The numbers that follow are not calculations or measurements: all are machine-learned estimates of what the specified method would give. Some random noise has been added.

For the interface segregation energy of Zn on Si(110) with substitutional Te on the Si site at the interface (remark: an idealized interface), estimated DFT-r2SCAN yields -2.0 eV.
Q: What is the estimated DFT-HSE06 E_bind (neutral defects, isolated defects minus complex) for S_i–Fe_i in rutile (titania)? A: 1.5 eV.
The estimated DFT-r2SCAN functional places the bulk-to-interface transfer energy (dopant energy at the best interface site minus that in the semiconductor) for the NiSi/SiGe(001) interface with interstitial Ru (remark: an idealized interface) at about -2.44 eV.
The Eb (neutral defects, energy cost of separating the pair) obtained with estimated DFT-HSE06 for the Na–Pd complex (Na(La)–Pd(La)) in A-lanthanum sesquioxide is about -0.3 eV.
Our estimated DFT-r2SCAN estimate of the solute segregation energy (energy with the dopant at its preferred interface site less that with it in the semiconductor) for the Sn_Ge substitutional defect placed at the Ti<sub>5</sub>Si<sub>3</sub>-on-Ge(110) interface (remark: an idealized interface) is -0.4 eV.
The E_bind for neutral defects (energy cost of separating the pair) for Sb on O's site next to interstitial Al in InGaZnO4 (P2/m, an ordered alloy), according to estimated DFT-HSE06, is 1.0 eV.
With estimated DFT-HSE06, the binding energy (positive if they attract) (between neutral defects) for the Sr_Ge–Ru_Ge pair in zinc blende SiGe (ordered alloy) is 0.9 eV.
Our estimated DFT-r2SCAN estimate of the segregation energy (best interface site versus semiconductor bulk, negative values favour pile-up) for the Al-on-Si substitution at the interface of Nb<sub>3</sub>Ge on SiGe(110) (remark: an idealized interface) is -1.0 eV.
For the complex formed when the Ru_i defect joins the dopant-decorated vacancy C3V in silicon (remark: all defects neutral), the interstitial-to-cluster binding energy at the estimated DFT-HSE06 level of theory is 2.84 eV.
We report the estimated DFT-HSE06 binding energy E$_{b}$ for neutral defects (> 0 is attractive) for interstitial B next to interstitial Pd in zinc-blende SiGe (F-43m, an ordered alloy) as 1.7 eV.
We report the estimated r2SCAN+rVV10 relaxed adhesion energy (work per area to split the interface, minimized over which surface keeps the impurity) for baddeleyite-structured HfO<sub>2</sub>(001) coated with Ni(111), with 1.4e15 atoms/cm² of Zr at the boundary (remark: this method failed a lab check: a work of adhesion's change between two substrates) as 2.3 J/m².
In the estimated r2SCAN+rVV10 description of the Pd(001)/CdF<sub>2</sub>(111) interface with B at 0.40 monolayer coverage (remark: this method failed a lab check: a work of adhesion's change between two substrates), the impurity-modified work of separation is 0.83 J/m².
For reference, the estimated DFT-HSE06 pairing energy (isolated defects minus complex) for neutral pair from neutral constituents for a Pd-on-Ge substitution next to a Ta-on-Ge substitution in quartz-type GeO2 is about 4.5 eV.
The estimated DFT-HSE06 prediction for the binding energy (positive if they attract) (between neutral defects) of Au replacing La adjacent to Te replacing O (Au$_\text{La}$–Te$_\text{O}$) in hexagonal lanthana (#164) is 1.8 eV.
